Estimated by a model fitted to DFT

crystal	functional	remark	result
Os(0001) (P63/mmc)/BaNbO3(111) (Pm-3m) interface	estimated r²SCAN+rVV10	-	separation work 3.62 J/m²
P212121 GeF2(100) on Fm-3m CaSe(100)	estimated r²SCAN+rVV10	-	separation work 0.52 J/m²
RbCaF3(100) (Pm-3m)/Ba2PdF6(100) (Cmce) interface	estimated r²SCAN+rVV10	-	separation work 0.89 J/m²
Nb(110) on a NiSi(111) (MnP structure) substrate	estimated r²SCAN+rVV10	this method has passed no lab check, and failed one on pairs that react	ideal work of separation (W_sep) 4.21 J/m²
Al(110) (Fm-3m)/RuSb2(010) (Pnnm) interface	estimated r²SCAN+rVV10	this method failed a lab check: work of separation	separation work 1.72 J/m²
NiMnSb(111) (F-43m)/ZrO2(110) (Fm-3m) interface	estimated r²SCAN+rVV10	this method failed a lab check: work of separation	separation work 2.13 J/m²
Fe(110) on a SnO2(100) (rutile structure) substrate	estimated r²SCAN+rVV10	this method failed a lab check: a work of adhesion's change between two substrates	ideal work of separation (W_sep) 2.99 J/m²
Ce(111) on a VC(001) (rock salt structure) substrate	estimated r²SCAN+rVV10	this method has passed no lab check, and failed one on pairs that react	ideal work of separation (W_sep) 2.94 J/m²
LuMg(100) (Pm-3m)/V6Si5(010) (Ibam) interface	estimated r²SCAN+rVV10	-	separation work 3.46 J/m²
MoTe2(001) (P21/m)/ErSb(100) (Fm-3m) interface	estimated r²SCAN+rVV10	-	separation work 0.48 J/m²
CuTe(001) (Pmmn)/Al2Ge2O7(11-1) (C2/c) interface	estimated r²SCAN+rVV10	this method failed a lab check: work of separation	separation work 0.37 J/m²
YH2(111) (Fm-3m)/AlN(0001)B (P63mc) interface	estimated r²SCAN+rVV10	this method failed a lab check: work of separation	separation work 2.15 J/m²
Fm-3m Ir(111) on Pnma Sr2Si(001)	estimated r²SCAN+rVV10	this method failed a lab check: work of separation	separation work 2.98 J/m²
Al(001) on In2O3(110) (bixbyite structure)	estimated r²SCAN+rVV10	this method failed a lab check: a work of adhesion's change between two substrates	ideal work of separation (W_sep) 2.19 J/m²
NbGa3(112) (I4/mmm)/WTe2(001) (Pmn21) interface	estimated r²SCAN+rVV10	-	separation work 0.66 J/m²
V3Si(110) (Pm-3n)/CoSi2(110) (Fm-3m) interface	estimated r²SCAN+rVV10	-	separation work 4.48 J/m²